## BaFeNiO5B [P4bm]
ML-r²SCAN, quasi-harmonic to first order results
average linear CTE at 300 K (r2SCAN): 10 ×10⁻⁶ K⁻¹

## In0.125Ga0.875As0.1875Sb0.8125/In0.125Al0.5Ga0.375As0.25Sb0.75 heterostructure grown on InP(001)
ML-HSE06+SOC results
remark: this method failed a lab check
CBM of In0.125Al0.5Ga0.375As0.25Sb0.75 relative to In0.125Ga0.875As0.1875Sb0.8125: 0.3 eV

## amorphous In33Mg25Sn24W18 oxide
ML-r²SCAN with HSE06's shift results
remark: a learned potential made the glass; this method failed a lab check
predicted Tauc gap: 3.6 eV

## Ti5Si4(101)/ZnO(10-10) interface
ML-r²SCAN+rVV10 results
remark: this method failed a lab check
interfacial work of separation: 2.4 J m⁻²

## β-Al0.25In0.25Ga1.5O3/β-Al1.5In0.5O3 on β-Al1.25Ga0.75O3(001)
an ML model of a dielectric-dependent hybrid+SOC results
remark: this method failed a lab check
VBM of β-Al0.25In0.25Ga1.5O3 relative to β-Al1.5In0.5O3: 0.2 eV

## WLuO4Cl [P-1], 300 K
ML-r²SCAN results
lattice thermal conductivity κ_pure of isotopically pure material: 2.3 W/(m·K)

## PtRu2Ta3 [Cmmm]
ML-PBEsol results
electron-phonon resistivity at 300 K: 32 μΩ cm

## Ag(100) contact to 1L-WSi2N4
ML-r²SCAN+rVV10 results
unrelaxed work of adhesion: 0.4 J m⁻²

## As2S3 (arsenious sulfide) [P-3m1], S_{As} center, at the chemical potential limit most favorable to the defect
ML-r²SCAN+rVV10 with HSE06 band edges results
remark: further charges may be stable
formation energy (E_F = E_g/2): 0.7 eV

## Zn2AgCa2N3 [C2/c]
ML-HSE06 results
predicted bandgap energy: 1.5 eV

## Ta3In2Ba6TlO18 [I4/m]
ML-HSE06 results
predicted bandgap energy: 4.5 eV

## Zn2OS [I-42d]
ML-r²SCAN results
mean κ_lat at 300 K with no phonon–isotope scattering (r2SCAN phonon BTE): 22 W/(m·K)

## PdAs2/Ga2AsP(001) interface
ML-r²SCAN results
energy per unit interface area: 1.0 J m⁻²

## Zn2AgBO4 [Pmn21]
ML-HSE06 results
high-frequency dielectric constant: 3.8

## Ba2SeS [P-4m2]
ML-r²SCAN+rVV10 results
E_form: -2.3 eV/atom

## Au7Sr3 (111) [Cmmm]
ML-r²SCAN results
vacuum work function: 3.2 eV